Estimated by a model fitted to DFT

monoclinic Ni3Sn4(100)/trigonal PtS2(0001) junction by ML-estimated r2SCAN+rVV10 (remark: this method failed a lab check: work of separation) => work of separation per unit area 1.53 J/m2
cubic CuI(110)/orthorhombic Pb2OClF(001) junction by ML-estimated r2SCAN+rVV10 => work of separation per unit area 0.32 J/m2
tetragonal Mo5Ge3(101)/hexagonal Tb(10-10) junction by ML-estimated r2SCAN+rVV10 => work of separation per unit area 3.47 J/m2
B2 TiRe(110)/skutterudite CoSb3(110) junction by ML-estimated r2SCAN+rVV10 (remark: this method failed a lab check: work of separation) => work of separation per unit area 3.5 J/m2